{"formula": "RaAg3Te3PdSe4", "sg": "P2/m", "xc": "ML-r²SCAN+rVV10", "predicted bandgap [eV]": 0.00}
{"formula": "Bi6CuO15As2", "sg": "C2", "case": "aluminum replacing copper (AlCu), in the growth that favours it most", "xc": "ML-r²SCAN with HSE06 band edges", "remark": "further charges may be stable", "formation energy ΔE_f with the Fermi level at the center of the bandgap [eV]": 0.64}
{"formula": "As(0001)/ML GaSe contact", "xc": "ML-r²SCAN+rVV10 with HSE06 band edges", "remark": "this method failed a lab check", "Φ_Bn [eV]": 0.97}
{"formula": "Cu(001) on NaF(110)", "xc": "ML-r²SCAN+rVV10", "remark": "this method failed a lab check", "work of separation [J/m2]": 0.57}
{"formula": "Si(001) contacted by ZrCo2", "xc": "ML-r²SCAN with HSE06 band edges", "remark": "this method failed a lab check", "Φ_Bn [eV]": 0.37}
{"formula": "4H-SiC(0001) contacted by ZrB12", "xc": "ML-r2SCAN", "areal energy density of the interface [J/m2]": 1.34}
{"formula": "Ga7AlAs8", "sg": "F-43m", "case": "Pb on As's site", "xc": "an ML model of the study of a defect (r²SCAN, against HSE06's band edges)", "remark": "further charges may be stable", "mid-gap defect formation energy in the most favourable chemical-potential limit [eV]": 1.40}
{"formula": "ordered Cs1.5KRb1.5As2O5", "sg": "Cm", "xc": "ML-r2SCAN", "electron band mass [m_0]": 1.78}
{"formula": "Pd3NiSc4", "sg": "Im-3m", "xc": "ML-r2SCAN", "G [GPa]": 42.5}
{"formula": "Ga2AsP(110) contacted by YCu2", "xc": "ML-r²SCAN with HSE06 band edges", "remark": "this method failed a lab check", "Φ_Bn [eV]": 0.94}
{"formula": "Y24W6.2Ga6.2O63.7 glass", "xc": "ML-r²SCAN+rVV10", "remark": "a learned potential made the glass", "energy of formation [eV atom⁻¹]": -3.26}
{"formula": "GeSiS3", "sg": "P2_1/c", "case": "antimony replacing germanium (SbGe)", "xc": "ML-r²SCAN+rVV10 with HSE06 band edges", "remark": "further charges may be stable", "(0/+) level relative to the valence band maximum [eV]": 1.77}
{"formula": "NaAgBe2F6", "sg": "C2/c", "xc": "ML-r2SCAN", "m_h* [m_0]": 20.4}
{"formula": "Cu(100)/ML SnSe2 contact", "xc": "ML-r²SCAN+rVV10", "unrelaxed separation energy per unit area [J/m2]": 3.07}
{"formula": "germanium-tellurium-selenium glass (38 at.% Ge, 11 at.% Te and 51 at.% Se)", "xc": "ML-r²SCAN+D3", "remark": "a learned potential made the glass", "ΔE_f [eV atom⁻¹]": -0.13}
{"formula": "Bi2Zn4K3", "sg": "C2/m", "case": "(112) facet", "xc": "ML-r²SCAN+rVV10", "surface energy per unit area [J/m2]": 0.44}
{"formula": "Pt3Sn(111) on YF3(010)", "xc": "ML-r²SCAN+rVV10 with HSE06 band edges", "Φ_Bn [eV]": 4.38}
{"formula": "MgAu(110)/Ca3SnO(110)", "xc": "ML-r²SCAN+rVV10 with HSE06 band edges", "remark": "this method failed a lab check", "Φ_Bn [eV]": 0.64}
{"formula": "Ni2VAsP", "sg": "P-3m1", "case": "(01-13) facet", "xc": "ML-RPBE", "RPBE-calculated adsorption energy E_ads for HCOO [eV]": -1.20}
{"formula": "O-terminated diamond(001) contacted by NiZn", "xc": "ML-r2SCAN", "areal energy density of the interface [J/m2]": -1.86}
{"formula": "amorphous Sb11Ga2Se87", "xc": "ML-r²SCAN+D3", "remark": "a learned potential made the glass", "ΔE_f [eV atom⁻¹]": 0.02}
{"formula": "Al20.2Si12B10.7O30.2N26.8 glass", "xc": "ML-r²SCAN+rVV10", "remark": "a learned potential made the glass", "energy of formation [eV atom⁻¹]": -2.05}
{"formula": "In2CdAu2", "sg": "P6_3/mmc", "case": "(0001) facet", "xc": "ML-r2SCAN", "vacuum work function [eV]": 3.96}
{"formula": "Bi3Sr6As", "sg": "P2_1/c", "xc": "ML-r²SCAN+rVV10", "formation enthalpy [eV atom⁻¹]": -1.12}
{"formula": "PbTi0.75Hf0.25O3/PbTiO3 heterojunction on a (001) CaSnO3 substrate", "xc": "an ML model of a dielectric-dependent hybrid with spin–orbit coupling", "remark": "this method failed a lab check", "CBO (second layer − the first layer) [eV]": 0.04}
{"formula": "Ga4Sc3LaO12", "sg": "Pm", "case": "(021) facet", "xc": "ML-r2SCAN", "surface energy per unit area [J/m2]": 1.44}
{"formula": "ordered In0.75Ga0.25Sb", "sg": "P-43m", "case": "Ga–In antisite pair, charge: 0", "xc": "ML-r²SCAN+rVV10", "antisite pair formation energy (nearby sites) [eV]": -0.10}
{"formula": "monolayer WS2 on IrO2(110)", "xc": "ML-r²SCAN+rVV10", "unrelaxed separation energy per unit area [J/m2]": 0.55}
{"formula": "Ru(10-11)/ML α-In2Se3 (tetrahedral In down) contact", "xc": "ML-r²SCAN+rVV10", "unrelaxed separation energy per unit area [J/m2]": 4.20}
{"formula": "NiTe2(0001)/Ag2BaSnSe4(010)", "xc": "ML-r²SCAN+rVV10 with HSE06 band edges", "remark": "this method failed a lab check", "Φ_Bn [eV]": 0.56}
{"formula": "Al0.125Ga0.875As0.625Sb0.375/Ga0.4375In0.5625As heterojunction on a (001) ZnTe substrate", "xc": "ML-HSE06 with spin–orbit coupling", "remark": "this method failed a lab check", "VBO (first layer − the second layer) [eV]": 0.27}
{"formula": "ML MoSe2–amorphous Sc0.8Ti0.2O1.6 interface", "xc": "ML-r²SCAN with hybrid band edges", "remark": "a learned potential made the glass; this method failed a lab check", "ΔE_c (insulator minus the semiconductor) [eV]": 1.79}